Surrogate-model predictions

When Si on interstitial sites with charge +2 in HfO2 [P21/c] (monoclinic) is calculated with estimated r2SCAN, the migration barrier is 2.69 eV.
We ran ML-estimated HSE06 on a Mn_i interstitial beside sodium in place of one aluminum atom in alpha-Al2O3 [R-3c] and found that its defect-pair binding energy for Na_Al(-2) + Mn_i(0) → Na_Al–Mn_i(-2) is 0.4 eV.
We ran ML-HSE06 on interstitial potassium beside an indium atom occupying a gallium site in wurtzite GaN [P63mc] and found that its binding energy (positive if they attract) (between neutral defects) is 0.08 eV.
When the Mg-on-Si substitution as a nearest neighbour of Sn at a site normally held by C in 4H-SiC is calculated with ML-HSE06, the binding energy (positive if they attract) (Fermi level at mid-gap) is 1.04 eV.
When Ge on Si's site next to interstitial N in alpha-quartz SiO2 [P3221] is calculated with ML-HSE06 (remark: shallow levels aren't counted), the 0/-1 charge-state transition energy above the VBM is 3.74 eV.